The numbers that follow are not calculations or measurements: all are machine-learned estimates of what the specified method would give. Some random noise has been added.

Note on a single titanium interstitial at the interface of Si (100) with an overlayer of Ta$_{0.7}$Ga$_{0.3}$O$_{2.2}$ (remark: an idealized interface; a learned potential made the glass): interfacial dopant segregation energy with ML-predicted DFT (r2SCAN) is -2.6 eV.
Note on beryllium at a site normally held by Si at the plane of contact between CoSi and SiGe (110) (remark: an idealized interface): segregation energy (dopant energy at the best interface site minus that inside the semiconductor) with ML-predicted DFT (r2SCAN) is -1.1 eV.
If ML-predicted DFT (r2SCAN) is used for an extra niobium atom between lattice sites at the plane of contact between Ru$_2$Si and SiGe (100) (remark: an idealized interface), the resulting interface segregation energy is -1.55 eV.
For YPb$_2$ on Si (111) with a single scandium interstitial at the interface (remark: an idealized interface), the bulk-to-interface transfer energy (dopant energy at the best interface site minus that in the semiconductor) expected from ML-predicted DFT (r2SCAN) is -2.24 eV.
Next is one chlorine atom in an interstitial position at the buried interface of Sb-covered Si (111) (remark: an idealized interface), where ML-predicted DFT (r2SCAN) puts the energy of segregation (dopant at the optimal interface site minus dopant in the semiconductor) at -4.6 eV.
If you need the segregation energy (energy change on moving the dopant from inside the semiconductor to its most stable interface site) for a substitutional antimony atom at the Mo$_3$Si/Ge (100) interface (remark: an idealized interface), ML-predicted DFT (r2SCAN) gives -0.95 eV.
The table lists the ML-predicted DFT (r2SCAN) interfacial segregation energy for the In_Si substitutional defect at the interface of Yb on Si (111) (remark: an idealized interface) as about -0.89 eV.
Applied to an extra zinc atom between lattice sites at the junction of Pd$_2$Ge and Si (111) (remark: an idealized interface), ML-predicted DFT (r2SCAN) gives the interface segregation energy (lowest-energy interface site minus semiconductor bulk site) as -2.1 eV.
For reference, the ML-predicted DFT (r2SCAN) segregation energy (dopant energy at the best interface site minus that inside the semiconductor) for a single arsenic atom replacing Si at the Nb/SiGe (110) interface (remark: an idealized interface) is -1.4 eV.
The segregation energy (best interface site versus semiconductor bulk, negative values favour pile-up) for an interface between CuAl and Si (111) containing the In_Si substitutional defect (remark: an idealized interface), according to ML-predicted DFT (r2SCAN), is -1.7 eV.
The segregation energy (final minus initial energy as the dopant leaves the semiconductor interior for the best interface site) obtained with ML-predicted DFT (r2SCAN) for a single scandium interstitial at the interface of SiGe (110) with an overlayer of YGa$_6$ (relaxed from COD 1523759) (remark: an idealized interface) is -1.9 eV.
Turning to a substitutional gallium atom at the interface between Rh$_2$Ge (Co2Si type) and Si (100) (remark: an idealized interface), the ML-predicted DFT (r2SCAN) segregation energy (dopant energy at the best interface site minus that inside the semiconductor) amounts to about -0.82 eV.
For interstitial gold located at the Si (100)/Ni$_3$Sn$_4$ boundary (remark: an idealized interface), we find the ML-predicted DFT (r2SCAN) interfacial segregation energy to be -2.4 eV.
We consider HfSn (relaxed from COD 2310242) on Ge (100) with one magnesium atom in place of a host Ge atom at the interface (remark: an idealized interface), for which the ML-predicted DFT (r2SCAN) interfacial dopant segregation energy is -2.12 eV.
If you need the interface segregation energy (referenced to the dopant inside the semiconductor, negative if the best interface site attracts it) for interstitial chromium at the buried interface of Cu$_2$As-covered Si (100) (remark: an idealized interface), ML-predicted DFT (r2SCAN) gives -1.2 eV.
